Estimated by a model fitted to DFT

crystal  method  remark  result
V (110)/Bi2GeO5 (100)  surrogate r2SCAN+rVV10  this method failed a lab check: work of separation  work of separation per unit area 4.6 J/m^2
NbRh3 (111)/In6WO12 (0001)  surrogate r2SCAN+rVV10  this method failed a lab check: work of separation  work of separation per unit area 1.9 J/m^2
YPd3 (111)/Be (0001)  surrogate r2SCAN+rVV10  -  work of separation per unit area 3.4 J/m^2
Al (111)/Ca2ZnN2 (110)  surrogate r2SCAN+rVV10  this method failed a lab check: work of separation  work of separation per unit area 1.5 J/m^2
α-W (100)/Ta2Si (211)  surrogate r2SCAN+rVV10  -  work of separation per unit area 5.2 J/m^2
Fm-3m RbCl(100) on P-3m1 SrMg2Sb2(10-11)  surrogate r2SCAN+rVV10  -  work of separation per unit area 0.4 J/m^2
hexagonal NbN (10-10)/RhTe (10-10)  surrogate r2SCAN+rVV10  -  work of separation per unit area 0.5 J/m^2
CrSb (10-10)/SrS (100)  surrogate r2SCAN+rVV10  this method failed a lab check: work of separation  work of separation per unit area 0.3 J/m^2
Pm-3m SmRh(111) on C2/c Li3TaO4(001)  surrogate r2SCAN+rVV10  this method failed a lab check: work of separation  work of separation per unit area 1.6 J/m^2
V (110)/BaF2 (110)  surrogate r2SCAN+rVV10  this method failed a lab check: a work of adhesion's change between two substrates  interface separation energy 0.7 J/m^2
Nb3Sn (110)/Sr3BiN (110)  surrogate r2SCAN+rVV10  this method failed a lab check: work of separation  work of separation per unit area 2.3 J/m^2
ZnGeP2 (110)/Rb2S (110)  surrogate r2SCAN+rVV10  -  work of separation per unit area 0.8 J/m^2
FePt (101)/LuN (100)  surrogate r2SCAN+rVV10  this method failed a lab check: work of separation  work of separation per unit area 1.7 J/m^2
Tl (0001)/GdAlO3 (110)  surrogate r2SCAN+rVV10  this method failed a lab check: work of separation  work of separation per unit area 0.4 J/m^2
Pm-3m ThTe(100) on P63/mmc Cr2AlC(0001)  surrogate r2SCAN+rVV10  -  work of separation per unit area 3.9 J/m^2
V (110)/Bi2Ir2O7 (110)  surrogate r2SCAN+rVV10  -  work of separation per unit area 5.5 J/m^2